ML-r2SCAN+rVV10 gives the (112̄2) Ti₅Sb₃S surface (P6₃/mcm) a surface energy of 1.23 J m⁻².
ML-r2SCAN+rVV10 with HSE06 band edges predicts that BP(111)B on Li₂CeN₂(0001) has a VBM of BP relative to Li₂CeN₂ of 1.48 eV.
ML-r2SCAN+rVV10 predicts that Rh(111)/TiAl-ended Ti₃AlN(001) (remark: this method failed a lab check) has an interfacial work of separation of 5.10 J m⁻².
ML-r2SCAN predicts that La₂Pt₆Ga (C2/m) has an estimated band gap of 0.00 eV.
ML-r2SCAN predicts that the (011) surface of Co4Ni3 (Immm) has a surface energy of 2.60 J m⁻².
ML-r2SCAN+rVV10 gives Ga₂TeSe₂ (Cc) a K_0 of 34.8 GPa.
ML-r2SCAN+rVV10 gives Mg₆Ti₃ZnCuSn (P4/m) an estimated band gap of 0.00 eV.
ML-r2SCAN+rVV10 gives Cmce Ga(100) on I4/mmm KrF2(101) (remark: this method failed a lab check) an interfacial work of separation of 3.73 J m⁻².
ML-r2SCAN gives PdCu₄W₄ (I4/mmm) an estimated band gap of 0.00 eV.
an ML model of the study of adsorption in HSE06+D4 (starting from r2SCAN's structures) gives the (110) Mo₃Ge surface (P4₂/n) a HSE06-D4 E_ad of N of -1.16 eV.
ML-r2SCAN predicts that the neutral Ru vacancy (VRu) in FePd₂Ru₆Au (Pm3̄n) (Ru-rich conditions) has a ΔE_f of 1.23 eV.
ML-r2SCAN gives a Hf₃Ga electrode on Al₂O₃, with 7 interfacial O atoms per nm² (remark: a learned potential made the glass; this method failed a lab check) a Φ_m,eff of 3.63 eV.